A fitted model's guesses for materials that may not exist (not first-principles results).

YRh3Zn2 [P6/mmm], (11-21) face
functional: ML-PBEsol
vacuum work function: 4.45 eV

Sr2CuIO6 [I4/m], (310) face
functional: ML-r2SCAN
vacuum work function: 4.71 eV

Be2Cu5 [Amm2], (102) face
functional: ML-r2SCAN
vacuum work function: 4.76 eV

SrCd2Si2Se [Pmmn], (001) face
functional: ML-r2SCAN+rVV10
vacuum work function: 3.63 eV

Hf4BC2 [Cmcm], (130) surface
functional: ML-r2SCAN+rVV10
vacuum work function: 3.97 eV

Er2GaRh3 [R-3m], (10-17) surface
functional: ML-r2SCAN
vacuum work function: 3.59 eV

Mg6CaAg5 [Cmmm], (100) face
functional: ML-r2SCAN
vacuum work function: 3.61 eV

Ba2BC [C2/m], (20-1) surface
functional: ML-r2SCAN
vacuum work function: 2.65 eV

CrBe6Cu [P4/mmm], (103) face
functional: ML-r2SCAN
vacuum work function: 4.71 eV

CaRuGe3 [I4mm], (101) face
functional: ML-PBEsol
vacuum work function: 3.41 eV

Al5Bi3S [P63/mcm], (10-10) face
functional: ML-r2SCAN
vacuum work function: 4.21 eV

Zn2Ge3Bi3Ru8 [I41/amd], (116) face
functional: ML-r2SCAN
vacuum work function: 4.46 eV